Estimates from a network trained on simulations for known or invented materials (not first-principles results)

| Crystal | Space group | System | Theory | Remark | Result |
|---|---|---|---|---|---|
| monoclinic Au4Tl2Si (gold thallium silicide) | C2/m | paired Tl-on-Si and Si-on-Tl antisites, charge: 0 | ML-DFT-r2SCAN | - | ΔE for site exchange of a nearby atom pair 1.03 eV |
| Os(0001) deposited on CaF2(111) | - | - | ML-r²SCAN+rVV10 | this method failed a lab check | work of separation 0.58 J/m2 |
| orthorhombic intermetallic CaPd2In | Pna2_1 | - | ML-DFT-r2SCAN | - | formation enthalpy -0.70 eV atom⁻¹ |
| triclinic Ba2Lu2Sc2B2O11 | P-1 | - | ML-DFT-r2SCAN | - | static dielectric constant κ 16.0 |
| P-6m2 WN(0001) on P-3m1 ZrS2(0001) | - | - | ML-r²SCAN+rVV10 with HSE06 band edges | this method failed a lab check | electron injection barrier 0.24 eV |
| rhombohedral Hf2GeN4 | R-3 | - | ML-DFT-r2SCAN | - | mh 1.75 m_e |
| Ni2P on AlN(0001) | - | - | ML-r²SCAN with HSE06 band edges | this method failed a lab check | electron injection barrier 2.57 eV |
| junction between GaAs1−xPx (x = 0.0625) and GaAs1−xPx (x = 0.25) on InP(001) | - | - | ML-HSE06 with spin–orbit coupling | this method failed a lab check | VBO (GaAs0.9375P0.0625 − GaAs0.75P0.25) 0.03 eV |
| orthorhombic intermetallic La4Ni3Cu | Pmm2 | - | ML-DFT-r2SCAN | - | bulk modulus B0 54 GPa |
| cubic intermetallic Th31Hf | Pm-3m | paired Th-on-Hf and Hf-on-Th antisites, charge: 0 | ML-DFT-r2SCAN | - | ΔE for site exchange of a nearby atom pair -0.05 eV |
| AgZn on ZnO(000-1) | - | - | ML-DFT-r2SCAN | - | γ_int 0.89 J/m2 |
| monoclinic Cr2FeSb3O3 | P2_1/m | - | ML-DFT-r2SCAN | - | shear elastic modulus 24.2 GPa |